Wherever a method is named below, the value is a machine-learned estimate of what it would give, not a calculation or measurement. Some random noise has been added.

What does estimated r2SCAN give for the dopant segregation energy (positive if the dopant prefers the semiconductor interior to every interface site) of Ge on the Si sublattice at the plane of contact between TiPt3 (relaxed from COD 1539263) and Si(001) (remark: an idealized interface)? -0.12 eV.
Turning to the O interstitial where ScIr meets Si(111) (remark: an idealized interface), the estimated r2SCAN interface segregation energy (referenced to the dopant inside the semiconductor, negative if the best interface site attracts it) amounts to -0.6 eV.
At the estimated r2SCAN level, the best-site segregation energy for one Te atom in place of a host Si atom at the Si(111) face beneath a layer of Y3Ge5 (remark: an idealized interface) is -1.5 eV.
With exchange and correlation described by estimated r2SCAN, the segregation energy (final minus initial energy as the dopant leaves the semiconductor interior for the best interface site) for a single Al interstitial located at the Si(111)/BaGe boundary (remark: an idealized interface) is -1.4 eV.
Estimated r2SCAN | substitutional Ga on the Ge site where ZrGe meets Ge(110) (remark: an idealized interface) | bulk-to-interface segregation energy | -0.4 eV
Here the segregation energy (minimum dopant energy over interface sites minus its energy within the semiconductor) for P substituting for Ge sitting between the Al (fcc) film and the Ge(001) surface (remark: an idealized interface) is given by estimated r2SCAN as -1.3 eV.
For the Nb_i defect where Er meets Si(001) (remark: an idealized interface), we find the estimated r2SCAN segregation energy to be -1.70 eV.
The estimated r2SCAN prediction for the interfacial segregation energy (energy at the preferred interface site, taking the semiconductor interior as zero) of substitutional N at an interface site in the TiCu/Si(001) stack (remark: an idealized interface) is -2.5 eV.
In this work, the bulk-to-interface transfer energy (dopant energy at the best interface site minus that in the semiconductor) for interstitial Ni in the interfacial region of Y2Au/Ge(001) (remark: an idealized interface) at the estimated r2SCAN level is -2.1 eV.
System: a single Sb atom replacing Si where Rh2Si meets SiGe(001) (remark: an idealized interface); functional: estimated r2SCAN; segregation energy (minimum dopant energy over interface sites minus its energy within the semiconductor): -1.0 eV.
As for a single Al interstitial at the interface that Ge(110) forms with Lu3Si5 (remark: an idealized interface), the segregation energy (minimum dopant energy over interface sites minus its energy within the semiconductor) with estimated r2SCAN comes out at -2.6 eV.
We consider Ni at an interstitial site where amorphous Al2O3 meets Si3Ge(001) (remark: an idealized interface; a learned potential made the glass), for which the estimated r2SCAN dopant segregation energy (positive if the dopant prefers the semiconductor interior to every interface site) is about -1.0 eV.
If estimated r2SCAN is used for interstitial Cu located at the Si(111)/Sc2Pt boundary (remark: an idealized interface), the resulting energy of segregation (dopant at the optimal interface site minus dopant in the semiconductor) is -0.86 eV.
Within the estimated r2SCAN approximation, the segregation energy per atom (most stable interface position minus a position inside the semiconductor) for an interstitial H atom at the interface of V on Si(110) (remark: an idealized interface) takes the value about -0.9 eV.
